README: all listed values are machine-learned estimates of what the stated method would give and should not be cited as calculations or measurements. Some random noise has been added.

For a substitutional nitrogen atom at the buried interface of AuSn-covered Si(100) (remark: an idealized interface), we find the ML-predicted DFT (r2SCAN) interfacial segregation energy (energy at the preferred interface site, taking the semiconductor interior as zero) to be -1.76 eV.
Note on a single titanium interstitial at the interface between Cd and Si(100) (remark: an idealized interface): interfacial segregation energy (energy at the preferred interface site, taking the semiconductor interior as zero) with ML-predicted DFT (r2SCAN) is -0.8 eV.
Our ML-predicted DFT (r2SCAN) estimate of the interfacial dopant segregation energy for one silver atom in an interstitial position at the junction of Y3Ge5 (AlB2 type with ordered vacancies) and Si(111) (remark: an idealized interface) is -0.5 eV.
Applied to phosphorus on a host lattice site at an interface site in the a-Zr0.9Y0.1O1.95/Si(100) stack (remark: an idealized interface; a learned potential made the glass), ML-predicted DFT (r2SCAN) gives the segregation energy per atom (most stable interface position minus a position inside the semiconductor) as -0.75 eV.
Our ML-predicted DFT (r2SCAN) estimate of the segregation energy (minimum dopant energy over interface sites minus its energy within the semiconductor) for an interface between a-Hf0.5Zr0.5O1.45N0.36 and Si(100) containing the Pd_i defect (remark: an idealized interface; a learned potential made the glass) is -0.14 eV.
The ML-predicted DFT (r2SCAN) data give the bulk-to-interface segregation energy for the aluminum interstitial placed at the a-B0.9Hf0.1O1.55-on-Si(100) interface (remark: an idealized interface; a learned potential made the glass) as -1.11 eV.
The table lists the ML-predicted DFT (r2SCAN) minimum segregation energy (interface minus semiconductor interior, at the most favourable site) for a single titanium interstitial at the junction of NiP3 (relaxed from COD 1526484) and Si(110) (remark: an idealized interface) as about -2.1 eV.
[ML-predicted DFT (r2SCAN)] The segregation energy (dopant energy at the best interface site minus that inside the semiconductor) for an extra silver atom between lattice sites at the boundary between Si(110) and a film of Pt (remark: an idealized interface) is about -2.3 eV.
